Values estimated by a neural network for materials that may not exist (not calculations):

largely disordered BaW/a-ZrO2 | ML-r2SCAN meta-GGA (remark: a learned potential made the glass) | work of separation with slabs frozen at the interface geometry 3.09 J/m²
Sn2VF6 (C2/m), (10-1) surface, from the bulk band edges | ML-HSE06 hybrid DFT | IP 4.75 eV